| crystal | space group | case | functional | remark | result |
|---|---|---|---|---|---|
| melt-quenched amorphous Si₀.₅₃Al₀.₂₄Ti₀.₁₃Y₀.₁Ox | - | - | ML-DFT-r2SCAN | a learned potential made the glass | energy of formation per atom -3.08 eV atom⁻¹ |
| Cd3Mo on amorphous SiO2 | - | - | ML-DFT-r2SCAN | a learned potential made the glass; this method failed a lab check | effective gate work function φm,eff 3.81 eV |
| melt-quenched amorphous In₀.₄₇Ga₀.₃₄Sn₀.₁Zn₀.₀₉Ox | - | - | ML-r2SCAN+rVV10 | a learned potential made the glass | elastic modulus 112 GPa |
| Cu (001)/BiOCl (001) (matlockite type) stack | - | - | ML-r2SCAN+rVV10 | this method failed a lab check | work of interfacial separation per unit area 0.49 J/m2 |
| amorphous Ti65Hf35 oxynitride with 25% N | - | - | ML-r2SCAN with HSE06's shift | a learned potential made the glass; this method failed a lab check | predicted Tauc band gap 3.30 eV |
| Ca₃Ti₂O₇ (100) (Cmc2₁) with an AgAuF₄ (110) (I4/mcm) overlayer | - | - | ML-r2SCAN+rVV10 | this method failed a lab check | interface separation energy 1.08 J/m2 |
| Sn | Im-3m, cubic | Cu as a dilute alloying solute | ML-DFT-r2SCAN | - | solution energy E_sol (elemental solute reference) 0.71 eV |
| diamond (111)–NbIr interface | - | - | ML-DFT-r2SCAN | - | areal energy density of the interface 3.55 J/m2 |
| amorphous SiO₂/HfO₂ stack with an oxide layer whose cations are 50% beryllium and 50% cerium at a combined areal density of 3.6×10¹⁴ cm⁻² | - | - | ML-DFT-r2SCAN | a learned potential made the glass; this method failed a lab check; the HfO2 is largely crystalline | threshold-voltage change (ΔVTH) -0.318 V |
| ScHf₆TiN₁₀ | P-1, triclinic | (2 1 1) surface | ML-RPBE | - | Ead of N using RPBE 0.76 eV |
| Tl2AgTe2AuSe2S4 | R3m | - | ML-DFT-r2SCAN | - | electron effective mass m* 0.36 m0 |
| Cu₂AuPTe₄ | I-42m, tetragonal | - | ML-DFT-r2SCAN | without LO-TO splitting | ω_max(Γ) 287 cm⁻¹ |
| Pt (111)/BaO (110) (rock salt type) stack | - | - | ML-r2SCAN+rVV10 with HSE06 band edges | - | electron barrier height 1.52 eV |
| Hf₂N | P4/nmm, tetragonal | (1 0 1) surface | ML-RPBE | - | Ead of H using RPBE -1.09 eV |
| CsTl3Br8 | P-3m1 | - | ML-DFT-HSE06 | - | predicted band-gap energy 2.35 eV |
| amorphous Ta₀.₉Sc₀.₁O₂.₄/single-layer MoTe₂ | - | - | ML-r2SCAN with hybrid band edges | a learned potential made the glass; this method failed a lab check | Ec(Ta₀.₉Sc₀.₁O₂.₄) - Ec(MoTe₂) 0.57 eV |
| melt-quenched amorphous HfTaOx (Hf:Ta = 78:22) | - | - | ML-r2SCAN with HSE06's shift | a learned potential made the glass; this method failed a lab check | predicted Tauc band gap 4.99 eV |
| monolayer α-In2Se3 (octahedral In down) on Cu(111) | - | - | ML-r2SCAN+rVV10 | - | unrelaxed work of separation W_sep 1.25 J/m2 |
| Mn3Al6ZnIn2 | R3m | - | ML-DFT-r2SCAN | - | plasma frequency 3.18 eV |
| Al₂Ge₄S₁₁ | P-1, triclinic | sulfur-site arsenic (AsS) | ML-DFT-HSE06 | further charges may be stable | (1-/0) defect level above the top of the valence band 1.52 eV |
| single-layer Sb₂Te₃ on a PtTe electrode | - | - | ML-r2SCAN+rVV10 with HSE06 band edges | this method failed a lab check | electron barrier height 0.24 eV |
| melt-quenched amorphous Hf–Te–S (45 at.% Hf, 12 at.% Te and 43 at.% S) | - | - | ML-r2SCAN+rVV10 | a learned potential made the glass | density 9.24 g/cc |
| amorphous SiO₂/InGaP₂ | - | - | ML-r2SCAN with hybrid band edges | a learned potential made the glass; this method failed a lab check | Ec(SiO₂) - Ec(InGaP₂) 3.87 eV |
| single-layer SnO on an Ir (110) electrode | - | - | ML-r2SCAN+rVV10 | - | unrelaxed work of separation W_sep 2.95 J/m2 |